- In0.125Ga0.875As0.125Sb0.875/Ga0.75Al0.25Sb heterostructure, strained to GaSb (110): ML-HSE06 + SOC (remark: this method failed a lab check) electron barrier from In0.125Ga0.875As0.125Sb0.875 into Al0.25Ga0.75Sb 0.44 eV